formula; space group; method; remark; highest Γ-point phonon frequency [cm⁻¹]
monoclinic Zn2Pb3O8; C2; ML-r2SCAN+U; without LO-TO splitting; 589
trigonal MgNbVO6; P3; ML-r2SCAN; without LO-TO splitting; 845
orthorhombic Mn5SiO6; Pna21; ML-r2SCAN+U; without LO-TO splitting; 836
Mg3AsPO8; C2/c; ML-r2SCAN; without LO-TO splitting; 1074